Estimates, from a fitted model

For each compound: ML-estimated band gap [electron volts]; ML-estimated incompressibility [GPa]
K0.6Cs0.4I is 5.71 11
BaGa$_{2}$GeO$_{6}$ (R3) is 4.64 110
CaHNO$_{4}$ is 4.61 43
K$_{0.92}$Cs$_{0.08}$HoS$_{2}$ is 3.90 47
W$_{0.85}$Mo$_{0.15}$O$_{2}$ is 1.01 260
Na$_{4}$Mn(SnSe$_{3}$)$_{2}$ is 1.71 26
Ba$_{3}$Er$_{3}$Tl$_{3}$Pd$_{2}$Se$_{11}$ is 1.18 42
YPSe is 1.12 80
Ba$_{2.67}$La$_{0.5}$Sn$_{0.5}$Sb$_{2.33}$Se$_{8}$ (Pnma) is 1.08 35
Ga$_{0.91}$Tm$_{0.09}$Se is 1.90 41
Sr2HoAl3O8 is 6.17 100
Sr$_{4}$CaAu$_{2}$O$_{8}$ is 2.40 110
Ag2CdZrTe4 is 1.09 31
EuTaO4 is 4.40 170
Ba$_{4}$KSb$_{3}$O$_{12}$ is 3.66 110
In4SnSe7 is 1.76 29
La5As2Cl3Se9 is 1.97 47
In$_{8}$S$_{2.08}$Te$_{12.92}$ is 1.07 25
rhombohedral AgNdP$_{2}$Se$_{6}$ (R$\bar{3}$) is 1.90 35
La2TaInO7 (Imma) is 4.16 160
ZnNa$_2$GeS$_4$ is 3.22 35
Ba0.75Ca0.25P2Be2 is 1.24 68
Cu$_{3}$NbS$_{3.41}$Se$_{0.59}$ is 2.45 45
NaLu(BrO$_{3}$)$_{4}$ is 5.14 29
Na$_{2}$PtSe$_{2}$ is 1.33 36
PrZnFe3P4O13 is 2.99 100
Sr$_{3}$Al$_{0.4}$In$_{0.6}$Sb$_{3}$ (Cmce) is 0.78 37
RbReS$_{2}$O$_{8}$ is 2.24 24
Cs$_{0.7}$Rb$_{0.3}$F is 9.72 27
Mg$_{2}$CaCuO$_{4}$ is 1.98 130
CsSe1.5S0.5 is 2.03 13
ZnIn$_{2}$O$_{4}$ is 3.07 170